Machine-learning estimates, not calculations

* 4H-silicon carbide, chlorine–hydrogen complex (Cl_i–H_i): ML-DFT-HSE06 Eb for (Cl_i–H_i) (q = 0) from Cl_i (q = +1) + H_i (q = -1) (energy cost of separating the pair) 1.48 eV